Surrogate-model predictions for materials that may not exist (not calculations)

At the ML model of the study of adsorption in HSE06+D4 (starting from r2SCAN's structures) level, the (100) surface of GdCu4Mo3O15 in C2/m shows an adsorption energy of NH3 by HSE06+D4 of -1.36 eV.
According to an ML model of the study of adsorption in HSE06 (starting from r2SCAN's structures), the cubic Al5AgSe8(111) surface in F-43m, cubic has an adsorption energy of C by HSE06 of 4.42 eV.